# A fitted model's guesses for real and hypothetical materials

orthorhombic Nb6Mo5Al (space group Immm, orthorhombic); ML-r2SCAN; ρ(300 K): 26.3 μΩ cm
tetragonal Nb4AlFe2 (space group P4/mmm, tetragonal); ML-PBEsol; ρ(300 K): 61 μΩ cm
YZr8B4C2 (space group R-3m); ML-r2SCAN; ρ(300 K): 67 μΩ cm
rhombohedral Li3Ga2 (space group R-3m, rhombohedral); ML-r2SCAN; ρ(300 K): 11.9 μΩ cm
trigonal NiIn4C2 (space group P-3, trigonal); ML-PBEsol; ρ(300 K): 14.7 μΩ cm
orthorhombic Cr4Ge9As9 (space group Fmmm, orthorhombic); ML-r2SCAN; ρ(300 K): 88 μΩ cm
tetragonal V5W11 (space group P4/mmm, tetragonal); ML-PBEsol+SOC; ρ(300 K): 5.7 μΩ cm
orthorhombic Ta4Ni5Rh6 (space group Pmmn, orthorhombic); ML-r2SCAN; ρ(300 K): 36.7 μΩ cm